Approximate values: calculated results with some random noise added.

With the approximate HSE06 functional, the E_bind (neutral pair from neutral constituents, positive means attraction) for a complex of the O self-interstitial and H in an interstitial position in cubic Y2O3 (Ia-3) works out to 3.18 eV.
With approximate r2SCAN, the E(1+/1−) - E_VBM for a complex of the O self-interstitial and a F-on-O substitution in C-type Y2O3 (remark: the host may rearrange around F_O–O_i(+1); F_O–O_i(-1) has rearranged away from the named sites) is about 0.71 eV.
For the metastable E_CBM - E(4+/3+) for a complex of the Ga self-interstitial and a N-on-O substitution in β-Ga2O3 (remark: N_O–Ga_i(+4) may not be converged), the approximate HSE06 value is about 3.20 eV.
Checked the approximate HSE06 E_bind (neutral pair from neutral constituents, positive means attraction) for a complex of an As substitutional and an Al substitutional in diamond-cubic Ge and got 1.04 eV.
Q: What is the approximate r2SCAN+rVV10 work of separation W_sep for the SrAu2O4 (112) [I41/a]/InGaSb2 (100) [P-4m2] [zincblende (110)] interface? A: 2.91 J/m².
With exchange and correlation described by approximate HSE06, the E(4+/2+) - E_VBM for C on O's site next to C on Si's site in alpha-quartz SiO2 (P3221) (remark: C_O–C_Si(+4) may not be converged; the host may rearrange around C_O–C_Si(+4)) is 0.60 eV.
Approximate r2SCAN+rVV10 puts the work of separation W_sep for the SrS (100) [Fm-3m]/InGaZnO4 (11-20) [R3m] interface at about 0.93 J/m².
We report the approximate r2SCAN 3D migration barrier for interstitial P diffusion in cubic MgO (Fm-3m, rock-salt, -1 charge state) as about 1.80 eV.
Property: segregation energy per defect; system: the Σ9(221) cobalt grain boundary containing an interstitial nitrogen impurity at position 1; approximate r2SCAN (VASP, cutoff ev: 450, mesh ang: 32) value: -0.7 eV.
For vacancy-assisted diffusion of substitutional Be on La sites in trigonal La2O3 (P-3m1, hexagonal, -4 charge state) (remark: The guest and the vacancy have formal charges of one sign, so they may repel, and be kept together only by the definition), the migration energy for two-dimensional diffusion in the (0 0 1) plane at the approximate HSE06 level of theory is about 0.7 eV.
